# Machine-learning estimates for materials that may not exist (not simulated directly)

We ran ML-r²SCAN on amorphous Fe₆₅Co₁₇P₁₈ (at.%) (remark: a learned potential made the glass; the modulus is about 15% above a fully relaxed glass's) and found that its elastic modulus is 151 GPa.

We ran ML-r²SCAN+rVV10 on amorphous (Al₂O₃)₀.₂₇₉(GeO₂)₀.₃₇₇(ZrO₂)₀.₃₂₅(In₂O₃)₀.₀₁₉ (remark: a learned potential made the glass) and found that its elastic modulus is 120 GPa.

When amorphous Zr₆₆Pt₁₉Bi₁₂N₃ (at.%) is calculated with ML-r²SCAN (remark: a learned potential made the glass; the modulus is about 15% above a fully relaxed glass's), the elastic modulus is 81 GPa.

When amorphous (SiO₂)₀.₆₃(MgO)₀.₃₇ is calculated with ML-r²SCAN+rVV10 (remark: a learned potential made the glass), the elastic modulus is 84 GPa.

We ran ML-r²SCAN+rVV10 on amorphous (La₂O₃)₀.₃₅₄(Nb₂O₅)₀.₂₂(TiO₂)₀.₄₂₅ (remark: a learned potential made the glass) and found that its elastic modulus is 86 GPa.

We ran ML-r²SCAN+rVV10 on amorphous Ga₈Te₅₅S₃₇ (at.%) (remark: a learned potential made the glass) and found that its elastic modulus is 20.2 GPa.

When amorphous Al54Si46 oxide is calculated with ML-r²SCAN+rVV10 (remark: a learned potential made the glass), the elastic modulus is 97 GPa.

When amorphous Zr₇₁Cu₈N₂₁ (at.%) is calculated with ML-r²SCAN (remark: a learned potential made the glass; the modulus is about 15% above a fully relaxed glass's), the elastic modulus is 110 GPa.

When amorphous Te₈₀Ge₁₀Se₁₀ is calculated with ML-r²SCAN+rVV10 (remark: a learned potential made the glass), the elastic modulus is 18.5 GPa.

When amorphous Ti oxynitride with 50% N is calculated with ML-r²SCAN+rVV10 (remark: a learned potential made the glass), the elastic modulus is 161 GPa.

When amorphous Ni58Si26Zr16 is calculated with ML-r²SCAN (remark: a learned potential made the glass; the modulus is about 15% above a fully relaxed glass's), the elastic modulus is 139 GPa.

When amorphous (HfO₂)₀.₆₉₃(Al₂O₃)₀.₁₇(Nb₂O₅)₀.₁₃₇ is calculated with ML-r²SCAN+rVV10 (remark: a learned potential made the glass), the elastic modulus is 136 GPa.

We ran ML-r²SCAN+rVV10 on amorphous Si₀.₇₂Mg₀.₂₈O₁.₃₈₂N₀.₂₂₅ (remark: a learned potential made the glass) and found that its elastic modulus is 99 GPa.

We ran ML-r²SCAN+rVV10 on a-TiO2-Y2O3-SiO2-ZrO2 (25.8 mol% Y2O3, 11.3 mol% SiO2 and 10.1 mol% ZrO2, balance TiO2) (remark: a learned potential made the glass) and found that its elastic modulus is 117 GPa.

We ran ML-r²SCAN on amorphous Fe80B15Ge5 (remark: a learned potential made the glass; the modulus is about 15% above a fully relaxed glass's) and found that its elastic modulus is 157 GPa.

When amorphous Co73W12B9Zr6 is calculated with ML-r²SCAN (remark: a learned potential made the glass; the modulus is about 15% above a fully relaxed glass's), the elastic modulus is 168 GPa.

We ran ML-r²SCAN+rVV10 on amorphous (Al₂O₃)₀.₅₁₅(SnO₂)₀.₄₈₅ (remark: a learned potential made the glass) and found that its elastic modulus is 156 GPa.

When amorphous Ni₆₇Mo₈B₂₅ (at.%) is calculated with ML-r²SCAN (remark: a learned potential made the glass; the modulus is about 15% above a fully relaxed glass's), the elastic modulus is 153 GPa.

When amorphous Ge₂₃P₁₀Se₆₇ (at.%) is calculated with ML-r²SCAN+rVV10 (remark: a learned potential made the glass), the elastic modulus is 14.5 GPa.

When amorphous Sn64Al30Ge6 oxide is calculated with ML-r²SCAN+rVV10 (remark: a learned potential made the glass), the elastic modulus is 139 GPa.

When amorphous Hf82Ti14Ir4 oxide is calculated with ML-r²SCAN+rVV10 (remark: a learned potential made the glass), the elastic modulus is 145 GPa.

We ran ML-r²SCAN+rVV10 on amorphous Zr₀.₅₁Si₀.₄₉O₀.₉₅₉N₀.₆₉₄ (remark: a learned potential made the glass) and found that its elastic modulus is 138 GPa.

When amorphous Mg53Ta47 oxide is calculated with ML-r²SCAN+rVV10 (remark: a learned potential made the glass), the elastic modulus is 113 GPa.

When amorphous Zr90Al10 oxynitride with 14% N is calculated with ML-r²SCAN+rVV10 (remark: a learned potential made the glass), the elastic modulus is 145 GPa.

We ran ML-r²SCAN+rVV10 on amorphous Ga₂₆Si₂₃S₅₁ (at.%) (remark: a learned potential made the glass) and found that its elastic modulus is 41.1 GPa.

When amorphous Si₀.₄₇Y₀.₄₃Al₀.₁O₁.₁₅₇N₀.₃₈₆ is calculated with ML-r²SCAN+rVV10 (remark: a learned potential made the glass), the elastic modulus is 116 GPa.

We ran ML-r²SCAN+rVV10 on amorphous Ge₂₁Sb₂₄Se₅₅ (at.%) (remark: a learned potential made the glass) and found that its elastic modulus is 21.2 GPa.

We ran ML-r²SCAN+rVV10 on amorphous Y52Al34Mo14 oxide (remark: a learned potential made the glass) and found that its elastic modulus is 112 GPa.

We ran ML-r²SCAN+rVV10 on amorphous (Ga₂O₃)₀.₂₆₂(PbO)₀.₃₁₇(ZnO)₀.₃₀₃(B₂O₃)₀.₁₁₇ (remark: a learned potential made the glass) and found that its elastic modulus is 55 GPa.

We ran ML-r²SCAN+rVV10 on amorphous (Al₂O₃)₀.₄₉₅(Ga₂O₃)₀.₁₉₈(Sc₂O₃)₀.₁₀₈(SiO₂)₀.₁₉₈ (remark: a learned potential made the glass) and found that its elastic modulus is 129 GPa.

We ran ML-r²SCAN+rVV10 on amorphous Sb43Ge17Te34Se6 (remark: a learned potential made the glass) and found that its elastic modulus is 26.3 GPa.

We ran ML-r²SCAN+rVV10 on amorphous Ge₂₄P₁₆Se₃₃S₂₇ (at.%) (remark: a learned potential made the glass) and found that its elastic modulus is 17.4 GPa.